# Machine-learning estimates for possibly hypothetical materials (not first-principles results)

C14H13PS (P2_1, monoclinic) was studied in ML-r2SCAN+rVV10, where its predicted E_gap equals 3.21 eV.

Bi1 Ni1 Rh1 (Cmcm, orthorhombic) was studied in ML-r2SCAN+rVV10, where its elastic shear modulus equals 35.3 GPa.

Ca8 Ge1 Pb4 Y3 (Cmcm, orthorhombic) was studied in ML-DFT (r2SCAN), where its enthalpy of formation equals -0.62 eV/atom.

Al12 In8 Ti12 V8 Y25 (I4/m, tetragonal) was studied in ML-DFT (r2SCAN), where its predicted E_gap equals 0.00 eV.

Within ML-r2SCAN+rVV10, Ge1 O8 Pb5 (P2_12_12, orthorhombic) is found to have an enthalpy of formation of -1.42 eV/atom.

the (201) Co1 Mg1 Si3 surface (Cmmm, orthorhombic) was studied in ML-DFT (r2SCAN), where its surface energy γ equals 1.31 J/m^2.

the junction between InAlAs (93.75% In) and CdSSe (31.25% Se) grown on Zn0.5Mg0.5S(110) was studied in ML-HSE06+SOC (remark: this method failed a lab check), where its valence band lineup (first layer measured from the second layer) equals 1.38 eV.

A substitutional germanium impurity at the selenium site in Au1 P2 Sc1 Se6 (P-31c, trigonal) (growth conditions giving the lowest defect formation energy) was studied in ML-r2SCAN+rVV10 with HSE06 band edges (remark: further charges may be stable), where its ΔH_f (E_F = E_VBM + E_g/2) equals 2.15 eV.

Dy4 O12 Zr3 (P-1, triclinic) was studied in ML-DFT (r2SCAN), where its elastic shear modulus equals 80 GPa.

Within ML-r2SCAN+rVV10, amorphous HfPON (27.7 at.% Hf, 5.3 at.% P, 63.6 at.% O and 3.3 at.% N) (remark: a learned potential made the glass) is found to have a modulus of elasticity of 129 GPa.

MgIr2/SiGe(110) was studied in ML-r2SCAN with HSE06 band edges (remark: this method failed a lab check), where its Schottky barrier height for electrons equals 0.74 eV.

Within ML-DFT (r2SCAN), Mo–W glass (55 at.% Mo and 45 at.% W) (remark: a learned potential made the glass) is found to have a mass per unit volume of 13.97 g cm⁻³.

Within ML-r2SCAN+rVV10, amorphous Si49Al43Te8 oxide (remark: a learned potential made the glass) is found to have a formation energy of -2.89 eV/atom.

A single Pa ↔ Sc site swap in F7 Pa1 Sc1 (P2_1/c, monoclinic) (charge: 0) was studied in ML-r2SCAN+U, where its site-exchange energy for two neighboring atoms equals 0.44 eV.

Within an ML model of the study of a defect (r2SCAN, against HSE06's band edges), a substitutional holmium impurity at the calcium site in Ca3 Sn1 Te4 (Cmmm, orthorhombic) (remark: further charges may be stable) is found to have a formation energy of the defect with the Fermi level at mid-gap, under growth conditions that favour it of 0.16 eV.

Be3 Cd1 Te4 (P-43m, cubic) was studied in ML-DD-r2SCANH with spin-orbit coupling, where its predicted E_gap equals 2.77 eV.

K2LiMnF6 (I4/mmm) was studied in ML-hybrid DFT (HSE06), where its high-frequency dielectric constant equals 2.19.

A substitutional indium impurity at the cadmium site in RbCdCl3 (rubidium cadmium trichloride) (Pnma, orthorhombic) (growth conditions giving the lowest defect formation energy) was studied in ML-r2SCAN+rVV10 with HSE06 band edges (remark: further charges may be stable), where its ΔH_f (E_F = E_VBM + E_g/2) equals -0.33 eV.

Within ML-DFT (r2SCAN), Fe–Ta–P glass (72 at.% Fe, 12 at.% Ta and 16 at.% P) (remark: a learned potential made the glass) is found to have a mass per unit volume of 8.88 g cm⁻³.

Cs2SbBr6 (Fm-3m) was studied in ML-r2SCAN+rVV10, where its enthalpy of formation equals -1.32 eV/atom.

Ag1 Cl6 V1 (R-3, rhombohedral) was studied in ML-r2SCAN+rVV10, where its B_0 equals 25.2 GPa.

Within ML-r2SCAN+rVV10, the R-3c calcium carbonate (0001)/Fm-3m copper(111) interface (remark: this method failed a lab check) is found to have a W_sep of 0.77 J/m^2.

HfSn on Si(111) was studied in ML-DFT (r2SCAN), where its energy per unit interface area equals 0.27 J/m^2.

Within ML-r2SCAN+rVV10 with HSE06 band edges, Pm-3m Ti3AlC(100) on top of P4/nmm BaHfN2(001) (remark: this method failed a lab check) is found to have a Schottky barrier height for electrons of 0.08 eV.